Estimates, from a fitted model

Columns: ML-estimated band gap [eV]; ML-estimated bulk modulus [GPa]; ML-estimated volume per atom V₀ [Å³ per atom]
TbV2BiS8: 1.03, 47, 22.0
C0.8B0.2: 2.82, 300, 6.87
V2H10S2O13 (C2/c): 2.72, 29, 9.57
ZnAg2SnO4: 2.03, 110, 14.12
SrBaZnWS6: 2.17, 40, 24.1
CrMgO3.98F0.02: 2.71, 70, 12.41
Cs2KNdCl6: 6.36, 18, 35.6
RbMn0.97Ni0.03Br3: 3.78, 16, 31.3